hexagonal YIr3Ga2 (P6/mmm) by ML-r²SCAN -> T_lum (film thickness 10 nm) 27.5 %
CsRbK2OI2 (I4mm) by ML-r2SCAN+rVV10 -> electron effective mass for density of states calculations 0.36 m_e
cubic FeRh (110) contact to trigonal BaMg2P2 (10-11), coincidence cell 3 by ML-r2SCAN+rVV10 with HSE06 band edges (remark: this method failed a lab check) -> Schottky barrier to the valence band 1.49 eV
rhombohedral Mg2Pt3As (R-3m) by ML-r²SCAN -> R at λ = 650 nm 60.8 %